## SrY5In2Ga2Ir9 (#10)
ML-r²SCAN results
plasma energy: 3.63 eV

## Ba6Cu4Ag8Sn3Pd8 (#157)
ML-r²SCAN results
plasma energy: 3.39 eV

## Sc2TiNbSi2 (#186)
ML-r²SCAN results
plasma energy: 2.36 eV

## Ca2LaY5Co2Cu4 (I4/mmm)
ML-r²SCAN results
plasma energy: 2.60 eV

## YAl4Fe2Ni4Sn (#156)
ML-r²SCAN results
plasma energy: 2.95 eV

## Ca2Si2GePd2 (#63)
ML-r²SCAN results
plasma energy: 4.27 eV

## Sc3RhPt2Al3 (#189)
ML-r²SCAN results
plasma energy: 3.93 eV

## LaPt3Zn2 (#191)
ML-r²SCAN results
plasma energy: 5.15 eV

## Sc4SiTe3 (P2/c)
ML-r2SCAN+rVV10 results
plasma energy: 2.89 eV

## Ba2Pd4AuIr3 (P-4m2)
ML-r2SCAN+rVV10 results
plasma energy: 3.10 eV

## Zr19Sn3Bi5 (R3)
ML-r²SCAN results
plasma energy: 2.00 eV

## NbMnB (#51)
ML-r²SCAN results
plasma energy: 2.59 eV

## Ag2Au3 (#129)
ML-r²SCAN results
plasma energy: 7.90 eV

## La3Cu4 (Cmcm)
ML-r²SCAN results
plasma energy: 2.72 eV

## Zr2AsTe6 (#149)
ML-r2SCAN+rVV10 results
plasma energy: 2.32 eV

## BaCu3 (#10)
ML-r²SCAN results
plasma energy: 4.08 eV

## YPd2In5 (#71)
ML-r²SCAN results
plasma energy: 4.70 eV

## NiAu4In (#65)
ML-r²SCAN results
plasma energy: 6.39 eV

## LaNi (#62)
ML-r²SCAN results
plasma energy: 3.10 eV

## Ca3Al3Fe8Ni4 (#216)
ML-r²SCAN results
plasma energy: 2.62 eV

## ScTi2Pd9 (P4/mmm)
ML-r²SCAN results
plasma energy: 3.08 eV

## La5Mg2Ag3Sn13 (#63)
ML-r²SCAN results
plasma energy: 2.68 eV

## TaMn14In (#123)
ML-r²SCAN results
plasma energy: 2.87 eV

## Mg2TaPd8 (#12)
ML-r²SCAN results
plasma energy: 3.13 eV